Machine-learning estimates, not calculations

CoSn₂(101) [I4/mcm] on top of Nb₃Si(100) [P4₂/n]
functional: ML-predicted r2SCAN+rVV10
work of separation W_sep: 2.56 J/m2

TmAu(111) [Pm-3m] on top of TbZn(110) [Pm-3m]
functional: ML-predicted r2SCAN+rVV10
work of separation W_sep: 2.16 J/m2

NdGa₂(10-12) [P6/mmm] on top of TiGa₃(112) [I4/mmm]
functional: ML-predicted r2SCAN+rVV10
work of separation W_sep: 2.17 J/m2

MgCu₂(110) [Fd-3m] on top of LiF(100) [Fm-3m]
functional: ML-predicted r2SCAN+rVV10
remark: this method failed a lab check: work of separation
work of separation W_sep: 0.67 J/m2

TaTe₄(100) [P4/mcc] on top of Na(100) [Im-3m]
functional: ML-predicted r2SCAN+rVV10
work of separation W_sep: 1.02 J/m2

Hf(0001) on MoO3(100) (molybdite structure)
functional: ML-predicted r2SCAN+rVV10
remark: this method failed a lab check: a work of adhesion's change between two substrates
work of separation W_sep: 4.98 J/m2

PdSb₂(110) [Pa-3] on top of MoB(001) [I4₁/amd]
functional: ML-predicted r2SCAN+rVV10
work of separation W_sep: 2.43 J/m2

TaMoN(001) [P4/nmm] on top of HfSiS(001) [P4/nmm]
functional: ML-predicted r2SCAN+rVV10
work of separation W_sep: 1 J/m2